Estimates for ideal, clean interfaces

We ran ML-predicted r2SCAN+rVV10 on P4/mbm Hf3Si2(110) on Fm-3m Rh(100) and found that its work of separation (WoS) is 6.04 J/m².

When orthorhombic Ir2Si(100)/rhombohedral LiPb(11-20) is calculated with ML-predicted r2SCAN+rVV10, the work of separation (WoS) is 2.78 J/m².

We ran ML-predicted r2SCAN+rVV10 on P63/m Nb3Se4(10-10) on F-43m TiPtGe(110) (remark: this method failed a lab check: work of separation) and found that its work of separation (WoS) is 1.73 J/m².

When P63/mmc Os(10-11) on P63/mmc Ho(10-11) is calculated with ML-predicted r2SCAN+rVV10, the work of separation (WoS) is 4.33 J/m².

We ran ML-predicted r2SCAN+rVV10 on hexagonal Ta2AlC(0001)/grossite CaAl4O7(100) (remark: this method failed a lab check: work of separation) and found that its work of separation (WoS) is 2.08 J/m².

We ran ML-predicted r2SCAN+rVV10 on cubic YMg(100)/scheelite-type CaZnF4(001) (remark: this method failed a lab check: work of separation) and found that its work of separation (WoS) is 2.19 J/m².

We ran ML-predicted r2SCAN+rVV10 on orthorhombic Ti9Se2(100)/bcc Mo(100) and found that its work of separation (WoS) is 5.44 J/m².

We ran ML-predicted r2SCAN+rVV10 on trigonal V6C5(0001)/hexagonal Na3As(0001) (remark: this method failed a lab check: work of separation) and found that its work of separation (WoS) is 0.97 J/m².

When hexagonal SrAg5(11-21)/orthorhombic AlGaN2(100) [wurtzite (11-20)] is calculated with ML-predicted r2SCAN+rVV10 (remark: this method failed a lab check: work of separation), the work of separation (WoS) is 1.42 J/m².

We ran ML-predicted r2SCAN+rVV10 on orthorhombic SrNbO3(010)/L21 Co2MnAl(100) and found that its work of separation (WoS) is 3.62 J/m².

When Ir(111) on N-ended Ta2N(11−21) (ε-Fe2N structure) is calculated with ML-predicted r2SCAN+rVV10 (remark: this method has passed no lab check, and failed one on pairs that react), the interfacial cleavage energy is 3.35 J/m².

We ran ML-predicted r2SCAN+rVV10 on Cmcm NiB(010) on F-43m BP(100) (remark: this method failed a lab check: work of separation) and found that its work of separation (WoS) is 2.72 J/m².

When orthorhombic Ir3Si4(100)/tetragonal GeO2(110) is calculated with ML-predicted r2SCAN+rVV10 (remark: this method failed a lab check: work of separation), the work of separation (WoS) is 1.83 J/m².

When tetragonal Ba4Sb2O(001)/cubic SrO(100) is calculated with ML-predicted r2SCAN+rVV10, the work of separation (WoS) is 0.56 J/m².

When α-MoB(001)/orthorhombic GeAsSe(001) is calculated with ML-predicted r2SCAN+rVV10 (remark: this method failed a lab check: work of separation), the work of separation (WoS) is 0.92 J/m².

When hexagonal BaAg5(0001)/hexagonal InGaO3(0001) is calculated with ML-predicted r2SCAN+rVV10 (remark: this method failed a lab check: work of separation), the work of separation (WoS) is 1.66 J/m².

We ran ML-predicted r2SCAN+rVV10 on P4/nmm PaAs2(001) on C2/m Sr2Ru3O10(10-1) and found that its work of separation (WoS) is 3.52 J/m².

When I4/mcm TiSb2(110) on I4/mmm NbPd3(112) is calculated with ML-predicted r2SCAN+rVV10, the work of separation (WoS) is 2.89 J/m².

We ran ML-predicted r2SCAN+rVV10 on cubic YMg(111)/fluorite-type NiSi2(110) and found that its work of separation (WoS) is 2.42 J/m².

We ran ML-predicted r2SCAN+rVV10 on Pd(111) on TaSi2(11−21) (C40 structure) (remark: this method has passed no lab check, and failed one on pairs that react) and found that its interfacial cleavage energy is 4.62 J/m².

When trigonal MgAl2C2(0001)/cubic GaSb(111)A is calculated with ML-predicted r2SCAN+rVV10, the work of separation (WoS) is 0.81 J/m².

We ran ML-predicted r2SCAN+rVV10 on Sr(001) on B-ended NbB2(0001) (aluminium diboride structure) (remark: this method has passed no lab check, and failed one on pairs that react) and found that its interfacial cleavage energy is 2.59 J/m².

We ran ML-predicted r2SCAN+rVV10 on cubic GaP(100)/tetragonal Sr2TiO4(001) and found that its work of separation (WoS) is 1.22 J/m².

When hexagonal MgB2(10-10)/orthorhombic Pd3S(110) is calculated with ML-predicted r2SCAN+rVV10, the work of separation (WoS) is 3.8 J/m².

We ran ML-predicted r2SCAN+rVV10 on Im-3m Na(100) on P63/mmc Ru(10-10) and found that its work of separation (WoS) is 1.8 J/m².

We ran ML-predicted r2SCAN+rVV10 on cubic PrB6(111)/cubic SrTl(111) and found that its work of separation (WoS) is 1.5 J/m².

When TaN(10-11) (P-6m2)/half-Heusler LiZnN(110) is calculated with ML-predicted r2SCAN+rVV10 (remark: this method failed a lab check: work of separation), the work of separation (WoS) is 3.47 J/m².

We ran ML-predicted r2SCAN+rVV10 on Pm-3m NdCd(100) on Fd-3m C(110) (remark: this method failed a lab check: work of separation) and found that its work of separation (WoS) is 3.76 J/m².

When rhombohedral Pt3Te4(0001)/cubic Yb(111) is calculated with ML-predicted r2SCAN+rVV10, the work of separation (WoS) is 1.67 J/m².

When tetragonal YSi2(103)/monoclinic Pd5B2(100) is calculated with ML-predicted r2SCAN+rVV10, the work of separation (WoS) is 2.99 J/m².

When Fm-3m Li2O(111) on P63mc CdS(0001)B is calculated with ML-predicted r2SCAN+rVV10, the work of separation (WoS) is 0.74 J/m².

When P63/mcm Zr5Al3C(10-10) on Im-3m V(100) is calculated with ML-predicted r2SCAN+rVV10, the work of separation (WoS) is 3.5 J/m².